Rough figures, taken from calculations and perturbed at random.

Q: What is the approximate PBE0 (-/+) level relative to the valence band maximum for the O–Ga complex (O(i)–Ga(Zn)) in monoclinic IGZO (InGaZnO4) (P2/m, ordered mixed crystal)? A: 2.36 eV.
This section concerns B for Si in plane 2 (site 1, with 4 Si as neighbours) at a contact of amorphous Zr0.50Si0.50 on Si, sample 3, whose n-SBH change in approximate r2SCAN (VASP, relaxed, k points: 4) is 0.20 eV.
The approximate r2SCAN+rVV10 with HSE06 band edges value of the CBO (HfZrO4 − Ca2Si) for monoclinic HfZrO4(001) [ferroelectric hafnia (100)] grown on orthorhombic Ca2Si(001) is about 0.19 eV.
With the approximate r2SCAN meta-GGA functional, the (3-/-) level relative to the valence band maximum for the Sn–Sc complex (Sn(Hf)–Sc(Hf)) in m-hafnium oxide works out to 4.4 eV.
The predicted work of separation W_sep for I-42d CdSnP2(100) on Pnnm FeAs2(101), using approximate r2SCAN+rVV10, is 1.6 J/m2.
We consider Hf on Zr's site next to La on Zr's site in monoclinic ZrO2 (P21/c) (remark: the host may rearrange around Hf_Zr–La_Zr(+1)), for which the approximate HSE06 hybrid DFT (0/+) level's depth below the conduction band minimum is 4.86 eV.
With the approximate HSE06 hybrid DFT functional, the association energy (neutral pair from neutral constituents, isolated defects minus complex) for Sb on Ge's site next to a vacancy of O in rutile GeO2 (P42/mnm) works out to 1.51 eV.
With approximate HSE06 (VASP, unrelaxed, k points: 2), the n-SBH change for the phosphorus dopant replacing silicon at film site 1, next to 1 Ti and 3 Si atoms, in sample 4 of an amorphous Ti0.50Si0.50 contact to silicon is about 0.1 eV.
What does approximate r2SCAN meta-GGA give for the lowest calculated energy vs. the NN pair (charge +1, separation 4.79 Å) of the Y–F complex (Y(La)–F(O)) in hexagonal lanthanum oxide? about 0.24 eV.
Here the association energy (N(C) (q = 0) + S(C) (q = +1) ⇌ (N(C)-S(C)) (q = +1), isolated defects minus complex) for the S–N complex (S(C)–N(C)) in cubic carbon (C) (Fd-3m) is given by approximate HSE06 hybrid DFT as about 3.06 eV.
The GB segregation energy at the energetically preferred site obtained with approximate r2SCAN meta-GGA for Pd-doped Ag at 450 K is 0.2 eV.
Property: barrier to long-range migration in three dimensions; system: diffusion of interstitial Pt in cubic carbon (C) (Fd-3m, diamond-cubic, neutral charge state); approximate HSE06 hybrid DFT value: 5.0 eV.
The approximate r2SCAN meta-GGA functional places the Em (3D, upper bound) for P migration by the interstitial mechanism in GaN (P63mc, wurtzite, charge +3) at 1.37 eV.
The approximate r2SCAN meta-GGA data give the metastable (-/0) level relative to the valence band maximum for N on O's site next to Zn on In's site in bixbyite In2O3 (Ia-3) as about 1.42 eV.
Within approximate r2SCAN (Ansatz, on a learned potential's structure, mesh ang: 24), the average segregation energy per defect for a Σ13(320) GB in iridium with a substitutional chlorine solute at the expanded site comes to -3.39 eV.
